Q: What does ML-r2SCAN+rVV10 give for rhombohedral IrF$_{3}$ (10-11) on top of tetragonal CuGaS$_{2}$ (110), lattice match 2?
A: The smallest cross-interface atomic separation is 1.91 Å.

Q: What does ML-r2SCAN+rVV10 give for bcc V (110) on top of tetragonal SnO$_{2}$ (110), lattice match 2?
A: The smallest cross-interface atomic separation is 1.90 Å.

Task: estimate the ML-r2SCAN+rVV10 result for body-centered tetragonal In (101) on top of tetragonal Ta$_{2}$B (101), lattice match 2.
Answer: smallest cross-interface atomic separation 2.49 Å

Q: What does ML-r2SCAN+rVV10 give for Im-3m Fe(111) on Fm-3m RbBr(110)?
A: The smallest cross-interface atomic separation is 2.67 Å.